ML estimates for possibly hypothetical materials (not first-principles results)

AlP0.5Sb0.5/Al0.25Ga0.75As0.25Sb0.75 on InP(110); ML-HSE06+SOC; estimated band gap of Al$_{0.25}$Ga$_{0.75}$As$_{0.25}$Sb$_{0.75}$ 0.90 eV
HgCdSe (31.25% Hg)/Hg$_{0.6875}$Zn$_{0.3125}$S$_{0.375}$Te$_{0.625}$ heterojunction grown on ZnTe(001); ML-HSE06+SOC; estimated band gap of Hg$_{0.6875}$Zn$_{0.3125}$S$_{0.375}$Te$_{0.625}$ 0.366 eV
In$_{0.75}$Ga$_{0.25}$As$_{0.4375}$P$_{0.5625}$/InGaP (87.5% In) heterojunction grown on InP(110); ML-HSE06+SOC; estimated band gap of In$_{0.875}$Ga$_{0.125}$P 1.33 eV
InGaP (93.75% In)/InAlAs (93.75% In) heterojunction grown on In$_{0.75}$Al$_{0.25}$As(001); ML-HSE06+SOC; estimated band gap of In$_{0.9375}$Al$_{0.0625}$As 0.468 eV
InGaAs (25% In)/ZnMgSe (12.5% Zn) heterojunction grown on InP(001); ML-HSE06+SOC; estimated band gap of Zn$_{0.125}$Mg$_{0.875}$Se 3.27 eV
In$_{0.875}$Al$_{0.125}$As$_{0.125}$P$_{0.875}$/InGaSb (18.75% In) heterojunction grown on In$_{0.875}$Al$_{0.125}$As(110); ML-HSE06+SOC; estimated band gap of In$_{0.1875}$Ga$_{0.8125}$Sb 0.455 eV
InGaAs (56.25% In)/GaAsSb (68.75% Sb) heterojunction grown on In$_{0.375}$Al$_{0.625}$As(001); ML-HSE06+SOC; estimated band gap of GaAs$_{0.3125}$Sb$_{0.6875}$ 0.67 eV
HgMgS (37.5% Hg)/In$_{0.25}$Al$_{0.25}$Ga$_{0.5}$As$_{0.6875}$Sb$_{0.3125}$ heterojunction grown on GaAs(001); ML-HSE06+SOC; estimated band gap of In$_{0.25}$Al$_{0.25}$Ga$_{0.5}$As$_{0.6875}$Sb$_{0.3125}$ 1.00 eV
GaP/AlAsP (43.75% P) heterojunction grown on GaP(001); ML-HSE06+SOC; estimated band gap of AlAs$_{0.5625}$P$_{0.4375}$ 1.80 eV
In0.4375Ga0.5625As/Si0.75Ge0.21875Sn0.03125 on Si0.40625Ge0.59375(001); ML-HSE06+SOC; estimated band gap of Si$_{0.75}$Ge$_{0.21875}$Sn$_{0.03125}$ 0.91 eV
InGaN (12.5% In)/AlGaN (62.5% Al) heterojunction grown on ZnO(10$\bar{1}$0); ML-HSE06+SOC; estimated band gap of Al$_{0.625}$Ga$_{0.375}$N 3.81 eV
Al$_{0.75}$Ga$_{0.25}$As$_{0.8125}$P$_{0.1875}$/InAlP (31.25% In) heterojunction grown on GaAs(110); ML-HSE06+SOC; estimated band gap of In$_{0.3125}$Al$_{0.6875}$P 2.18 eV
InAsSb (6.25% Sb)/GaAs heterojunction grown on Ge(110); ML-HSE06+SOC; estimated band gap of GaAs 1.29 eV
MgSe/InGaP (81.25% In) heterojunction grown on GaAs(001); ML-HSE06+SOC; estimated band gap of In$_{0.8125}$Ga$_{0.1875}$P 1.57 eV
In0.1875Al0.6875Ga0.125P/Zn0.375Cd0.625S on Si0.75Ge0.25(001); ML-HSE06+SOC; estimated band gap of Zn$_{0.375}$Cd$_{0.625}$S 2.26 eV
In$_{0.1875}$Al$_{0.1875}$Ga$_{0.625}$As$_{0.5}$Sb$_{0.5}$/GaAsSb (31.25% Sb) heterojunction grown on In$_{0.875}$Al$_{0.125}$As(001); ML-HSE06+SOC; estimated band gap of GaAs$_{0.6875}$Sb$_{0.3125}$ 0.345 eV
InAs0.4375P0.5625/GaAs0.3125Sb0.6875 on InAs(001); ML-HSE06+SOC; estimated band gap of GaAs$_{0.3125}$Sb$_{0.6875}$ 0.367 eV
In0.5Ga0.5As/Al0.25Ga0.75As on InP(001); ML-HSE06+SOC; estimated band gap of Al$_{0.25}$Ga$_{0.75}$As 0.98 eV
SiGe (68.75% Ge)/Ge heterojunction grown on Si$_{0.59}$Ge$_{0.41}$(001); ML-HSE06+SOC; estimated band gap of Ge 0.629 eV
In0.375Al0.4375Ga0.1875As/AlAs0.1875Sb0.8125 on InP(001); ML-HSE06+SOC; estimated band gap of AlAs$_{0.1875}$Sb$_{0.8125}$ 1.22 eV
In0.375Al0.625As/In0.5Al0.5As on InP(001); ML-HSE06+SOC; estimated band gap of In$_{0.5}$Al$_{0.5}$As 1.43 eV
Zn0.375Cd0.625Se/Al0.375Ga0.625As0.6875P0.3125 on InP(001); ML-HSE06+SOC; estimated band gap of Al$_{0.375}$Ga$_{0.625}$As$_{0.6875}$P$_{0.3125}$ 1.35 eV
In$_{0.625}$Al$_{0.25}$Ga$_{0.125}$As/InGaAs (25% In) heterojunction grown on GaSb(001); ML-HSE06+SOC; estimated band gap of In$_{0.25}$Ga$_{0.75}$As 0.258 eV
InGaAs (87.5% In)/AlAsSb (37.5% Sb) heterojunction grown on InAs(001); ML-HSE06+SOC; estimated band gap of AlAs$_{0.625}$Sb$_{0.375}$ 1.24 eV
AlAsP (12.5% P)/In$_{0.25}$Al$_{0.75}$As$_{0.375}$P$_{0.625}$ heterojunction grown on GaAs(110); ML-HSE06+SOC; estimated band gap of In$_{0.25}$Al$_{0.75}$As$_{0.375}$P$_{0.625}$ 2.06 eV
SiGe (96.875% Ge)/SiGe (46.875% Ge) heterojunction grown on Si$_{0.34375}$Ge$_{0.65625}$(001); ML-HSE06+SOC; estimated band gap of Si$_{0.53125}$Ge$_{0.46875}$ 0.88 eV
In$_{0.1875}$Al$_{0.8125}$As$_{0.25}$Sb$_{0.75}$/CdSe heterojunction grown on GaAs(001); ML-HSE06+SOC; estimated band gap of CdSe 1.30 eV
InAlP (12.5% In)/InAs heterojunction grown on AlP(110); ML-HSE06+SOC; estimated band gap of InAs 0.274 eV
ZnSeTe (31.25% Te)/InGaP (62.5% In) heterojunction grown on Ge(110); ML-HSE06+SOC; estimated band gap of In$_{0.625}$Ga$_{0.375}$P 1.76 eV
InAlN (18.75% In)/AlGaN (50% Al) heterojunction grown on ZnO(0001); ML-HSE06+SOC; estimated band gap of Al$_{0.5}$Ga$_{0.5}$N 3.79 eV
AlGaSb (93.75% Al)/In$_{0.875}$Ga$_{0.125}$As$_{0.6875}$Sb$_{0.3125}$ heterojunction grown on GaAs(110); ML-HSE06+SOC; estimated band gap of In$_{0.875}$Ga$_{0.125}$As$_{0.6875}$Sb$_{0.3125}$ 0.133 eV
In0.1875Al0.8125As/AlP on InP(001); ML-HSE06+SOC; estimated band gap of AlP 1.43 eV